Q: What does ML-r2SCAN meta-GGA give for the (130) surface of TiAlYNiO6 [Cm]?
A: The surface energy is 1.46 J/m².

Task: estimate the ML-r2SCAN+rVV10 result for the (221) surface of In5Te3 [Cmcm].
Answer: surface energy 0.36 J/m²

Task: estimate the ML-r2SCAN meta-GGA result for the (0001) surface of Sr3NiGe2O8 [P-3m1].
Answer: surface energy 0.89 J/m²

Q: What does ML-r2SCAN meta-GGA give for the (101) surface of FeAg2Sb3Ir3S12 [P-1]?
A: The surface energy is 0.54 J/m².

Task: estimate the ML-r2SCAN meta-GGA result for the (112) surface of SrRhPdInCu [P4/nmm].
Answer: surface energy 1.03 J/m²

Q: What does ML-r2SCAN+rVV10 give for the (010) surface of ZnCu6RhSr2 [C2/m]?
A: The surface energy is 1.26 J/m².

Task: estimate the ML-r2SCAN meta-GGA result for the (101) surface of Cu2La2Si [Cmmm].
Answer: surface energy 0.93 J/m²

Task: estimate the ML-r2SCAN meta-GGA result for the (110) surface of Zn2Gd [Fd-3m].
Answer: surface energy 1.25 J/m²